Q: What does ML-HSE06 give for Li5Np2Fe3O18 (I-42m, No. 121)?
A: The predicted energy band gap is 2.05 eV.